Approximate values from a learned model for possibly hypothetical materials (not first-principles results).

| crystal | space group | case | functional | remark | result |
|---|---|---|---|---|---|
| tetragonal CaAg$_4$Si$_2$ | P4$_2$/mnm | - | ML-r²SCAN | - | predicted band gap 0.0 eV |
| Ba4HfO6 | P-1 | - | ML-r²SCAN | - | electronic permittivity by r2SCAN 4.0 |
| Ta in the W matrix (T = 700 K) | - | - | ML-r²SCAN | - | free energy of segregation to grain boundaries -0.2 eV |
| rhombohedral Zr$_2$Rh$_4$C$_5$ | R$\bar{3}$m | - | ML-r²SCAN | - | mean linear thermal expansion at 300 K 7 ppm/K |
| cubic Li$_2$Se (111) on a monoclinic BiScO$_3$ (010) substrate | - | - | ML-r2SCAN+rVV10 | this method failed a lab check | work of separation 0.8 J/m² |
| cubic LaMg (100) on a hexagonal MoSe$_2$ (0001) substrate | - | - | ML-r2SCAN+rVV10 | this method failed a lab check | work of separation 1.3 J/m² |
| monoclinic chromium(III) arsenate | C2/c | point defect V$_{\mathrm{O}}$ | ML-HSE06 | further charges may be stable | transition level above valence band (+1/0) 0.9 eV |
| tetragonal Rb$_2$Ba$_3$Mo$_3$Re$_2$O$_{20}$ | I$\bar{4}$ | - | ML-r²SCAN | - | predicted band gap 3.5 eV |
| tetragonal ScTi$_2$Ag$_8$P$_3$ | I$\bar{4}$2m | - | ML-r²SCAN | - | plasma frequency 2.4 eV |
| trigonal CsHg$_2$InTe$_4$ | P3$_1$21 | temperature: 300 | ML-r²SCAN | - | mean lattice thermal conductivity with one isotope of each element at 300 K by the Boltzmann equation in r2SCAN 0.31 W/(m K) |
| amorphous Ge28As14Sb18Te40 | - | - | ML-r2SCAN+rVV10 | a learned potential made the glass | density 5.6 g/cm³ |
| tetragonal Hf$_3$Ru$_2$Pd | P4/mmm | - | ML-r²SCAN | - | plasma frequency 4.5 eV |
| triclinic Ag$_{16}$CdIn$_{15}$Se$_{16}$S$_{15}$I | P1 | - | ML-HSEsol | - | formation energy -0.5 eV per atom |
| tetragonal ScTi$_2$Ta | P4/mmm | - | ML-PBEsol | - | phonon-limited resistivity at 300 K 86 μΩ cm |
| Hf4CoNiAs2 | Pm | - | ML-PBEsol+SOC | - | phonon-limited resistivity at 300 K 71 μΩ cm |
| Cu2MnGeSe4 | I-42m | temperature: 300 | ML-r2SCAN+rVV10 | - | mean lattice thermal conductivity with one isotope of each element at 300 K by the Boltzmann equation in r2SCAN 5 W/(m K) |